{"formula": "amorphous Si63B23Al9Na5 oxide", "xc": "ML-r²SCAN with HSE06's shift", "remark": "a learned potential made the glass; this method failed a lab check", "refractive index at 633 nm": 1.468}
{"formula": "amorphous Sr0.64B0.36O0.692N0.326", "xc": "ML-r²SCAN with HSE06's shift", "remark": "a learned potential made the glass; this method failed a lab check", "refractive index at 633 nm": 1.853}
{"formula": "amorphous Sn50Si44Ga6 oxide", "xc": "ML-r²SCAN with HSE06's shift", "remark": "a learned potential made the glass; this method failed a lab check", "refractive index at 633 nm": 1.770}
{"formula": "amorphous Sn59Zr28Cu13 oxide", "xc": "ML-r²SCAN with HSE06's shift", "remark": "a learned potential made the glass; this method failed a lab check", "refractive index at 633 nm": 2.095}
{"formula": "amorphous Si90Zr6Al4 oxide", "xc": "ML-r²SCAN with HSE06's shift", "remark": "a learned potential made the glass; this method failed a lab check", "refractive index at 633 nm": 1.496}
{"formula": "amorphous Si29P58H13 (mass density 2.248 g cm⁻³)", "xc": "ML-r²SCAN with HSE06's shift", "remark": "a learned potential made the glass; this method failed a lab check", "refractive index at 633 nm": 3.42}
{"formula": "amorphous 94.2TiO2-5.8Y2O3 (mol%)", "xc": "ML-r²SCAN with HSE06's shift", "remark": "a learned potential made the glass; this method failed a lab check", "refractive index at 633 nm": 2.386}
{"formula": "amorphous Zn52Co25Pd23 oxide", "xc": "ML-r²SCAN with HSE06's shift", "remark": "a learned potential made the glass; this method failed a lab check", "refractive index at 633 nm": 2.129}